P63/mmc Ti2AlN(10-10) on Fm-3m PbTe(100) was studied in ML-r²SCAN+rVV10 (remark: this method failed a lab check), where its work of separation equals 0.9 J/m².

Within ML-r²SCAN+rVV10, P21/c La2Si2O7(011) on P4/mmm TiAlN2(110) [rock salt (100)], fit 3 (remark: this method failed a lab check) is found to have a work of separation of 1.1 J/m².

I4mm BaSrTi2O6(100) [perovskite (110)] on C2/c SnNb2O6(100) was studied in ML-r²SCAN+rVV10 (remark: this method failed a lab check), where its work of separation equals 0.7 J/m².

a film of fcc Pt(100) on cubic AuZn(110) was studied in ML-r²SCAN+rVV10 (remark: this method failed a lab check), where its work of separation equals 3.9 J/m².